Estimated by a model fitted to DFT

{"compound": "orthorhombic CuTe (001)/orthorhombic Ag2GeS3 (010) interface", "method": "ML-predicted r2SCAN+rVV10", "remark": "this method failed a lab check: work of separation", "work of separation [J/m²]": 0.33}
{"compound": "Hf (0001)/PtSi (111) stack", "method": "ML-predicted r2SCAN+rVV10", "remark": "this method has passed no lab check, and failed one on pairs that react", "work of separation [J/m²]": 4.09}
{"compound": "rhombohedral Bi (0001)/trigonal Nd2O2Se (0001) interface", "method": "ML-predicted r2SCAN+rVV10", "remark": "this method failed a lab check: work of separation", "work of separation [J/m²]": 0.4}
{"compound": "orthorhombic ZrTe5 (010)/hexagonal Zn (10-10) interface", "method": "ML-predicted r2SCAN+rVV10", "work of separation [J/m²]": 0.33}
{"compound": "cubic Nb3Ge (111)/rhombohedral SbI3 (0001) interface", "method": "ML-predicted r2SCAN+rVV10", "remark": "this method failed a lab check: work of separation", "work of separation [J/m²]": 1.63}
{"compound": "P3121 AlPO4(0001) on P-3m1 MgCl2(0001)", "method": "ML-predicted r2SCAN+rVV10", "work of separation [J/m²]": 0.18}
{"compound": "cubic ScRh3 (111)/orthorhombic ScAlO3 (100) interface", "method": "ML-predicted r2SCAN+rVV10", "remark": "this method failed a lab check: work of separation", "work of separation [J/m²]": 1.98}
{"compound": "Nb (110)/Ni2Si (210) stack", "method": "ML-predicted r2SCAN+rVV10", "remark": "this method has passed no lab check, and failed one on pairs that react", "work of separation [J/m²]": 4.37}